# A fitted model's guesses for possibly hypothetical materials (not first-principles results)

Calculations on GaZn5Ag2 [R-3m, No. 166] with ML-r2SCAN, from the Fermi surface yield a mean plasma frequency of 8.2 eV.

With ML-r2SCAN+rVV10 with HSE06 band edges, we obtain for monolayer GeSe on NiSi2(111) (remark: this method failed a lab check) an electron barrier of 1.0 eV.

With ML-DFT (r2SCAN), we obtain for MnCu2GeS4 [Pmn21, No. 31] (remark: without LO-TO splitting) a highest zone-center phonon of 382 cm⁻¹.

Calculations on K2Se2O7 [P-1] with ML-r2SCAN+U+rVV10 yield a formation energy of -1.3 eV per atom.